{"formula": "Pt2Se3Tl", "sg": "No. 164", "case": "bromine-on-selenium substitution", "xc": "ML-r2SCAN with HSE06 band edges", "remark": "further charges may be stable", "donor level (+/0) above Ev [eV]": 0.59}
{"formula": "Mg0.1875Zn0.8125O/In0.375Al0.625N on Cd0.1875Zn0.8125O(0001)", "xc": "ML-HSE06 + SOC", "remark": "this method failed a lab check", "valence band step from In0.375Al0.625N to Mg0.1875Zn0.8125O [eV]": -0.07}
{"formula": "O6TeY2", "sg": "No. 15", "xc": "ML-r2SCAN", "high-frequency relative permittivity": 3.90}
{"formula": "HfLi2MgS4", "sg": "No. 111", "xc": "ML-HSE06", "predicted energy band gap [eV]": 3.22}
{"formula": "Sn2V2O7", "sg": "C2/c", "xc": "ML-r2SCAN", "effective hole mass [m0]": 4.0}
{"formula": "ZrRhK", "sg": "P-62m", "case": "(10-11) surface", "xc": "ML-r2SCAN+rVV10", "work function Φ [eV]": 2.43}
{"formula": "IrMgSn4", "sg": "No. 140", "xc": "ML-r2SCAN", "G-modulus [GPa]": 35.5}
{"formula": "W3NiGe3", "sg": "Cmcm", "case": "(113) surface", "xc": "ML-r2SCAN", "r²SCAN ΔE_ads(F) [eV]": -1.33}
{"formula": "Ba2NiSn6", "sg": "No. 164", "case": "(01-12) facet", "xc": "ML-r2SCAN", "surface energy per unit area [J/m2]": 0.44}
{"formula": "Al2BaO14P4", "sg": "No. 2", "case": "(010) facet, from the bulk band edges", "xc": "ML-r2SCAN", "VBM depth below vacuum [eV]": 7.98}
{"formula": "amorphous Zr0.6Ta0.4O2.2/Ga2AsP gate stack", "xc": "ML-r2SCAN with hybrid band edges", "remark": "a learned potential made the glass; this method failed a lab check", "conduction-band offset ΔEc (Zr0.6Ta0.4O2.2 minus Ga2AsP) [eV]": 0.97}
{"formula": "Al2O3", "sg": "No. 60", "case": "manganese-on-aluminum substitution, in the growth that favours it most", "xc": "ML-r2SCAN with HSE06 band edges", "remark": "further charges may be stable", "defect formation energy E^f for a mid-gap Fermi level [eV]": 0.89}
{"formula": "BiSb3Se6", "sg": "No. 11", "xc": "ML-r2SCAN and r2SCAN+rVV10", "static relative permittivity": 77}
{"formula": "Co (10-10)/PtSe2 monolayer junction", "xc": "ML-r2SCAN+rVV10", "unrelaxed work of adhesion [J/m2]": 1.63}
{"formula": "CaIn2Sn2", "sg": "No. 164", "case": "(10-11) facet", "xc": "ML-RPBE", "E_ads(O) from RPBE [eV]": -0.25}
{"formula": "Ga2GeSSe2", "sg": "No. 36", "xc": "ML-r2SCAN+rVV10, quasi-harmonic to first order", "mean linear thermal expansion coefficient at 300 K from r2SCAN [×10⁻⁶ K⁻¹]": 9.7}
{"formula": "amorphous Mo47P43Si10", "xc": "ML-r2SCAN", "remark": "a learned potential made the glass", "density (d) [g/cm³]": 6.77}
{"formula": "RhTe2Y6", "sg": "No. 62", "case": "(101) facet", "xc": "ML-r2SCAN", "surface energy per unit area [J/m2]": 0.86}
{"formula": "Al9CaPd2", "sg": "No. 141", "case": "(211) facet", "xc": "ML-r2SCAN", "r²SCAN ΔE_ads(S) [eV]": -2.27}
{"formula": "Pd (100)/antimonene monolayer junction", "xc": "ML-r2SCAN+rVV10 with HSE06 band edges", "remark": "this method failed a lab check", "Schottky barrier height for electrons [eV]": 1.02}
{"formula": "Au5Pt2Ra2ThV6", "sg": "No. 12", "xc": "ML-r2SCAN", "plasma energy [eV]": 1.92}
{"formula": "hexagonal BaAgP (10-10)/cubic Si (111) interface", "xc": "ML-r2SCAN+rVV10 with HSE06 band edges", "valence band step from Si to BaAgP [eV]": 0.43}
{"formula": "Br6Ir2In", "sg": "C2/m", "xc": "ML-r2SCAN", "formation enthalpy [eV/atom]": -0.45}
{"formula": "CuMg2O3", "sg": "No. 129", "case": "(001) facet", "xc": "ML-r2SCAN+U+rVV10", "VBM depth below vacuum [eV]": 5.19}